Estimates, from a fitted model

FeV₃O₉ is described by an ML-estimated highest phonon frequency of 126 meV.
CrMnNd₃S₇ is described by an ML-estimated transverse sound velocity of 2.5 km/s.
PtAg₂F₆ is described by an ML-estimated refractive index of 1.74.
InCsS₃ is described by an ML-estimated band gap E_g of 3.04 eV.